Estimated by a model fitted to DFT

Crystal; Method; Work per unit area to separate the interface into two free surfaces [J/m^2]
R-3c RhF3(01-12) on top of R-3c GaF3(01-12); ML-predicted r2SCAN+rVV10; 2.09
I41md NbP(103) on top of P4/mmm TiAl(001); ML-predicted r2SCAN+rVV10; 4.7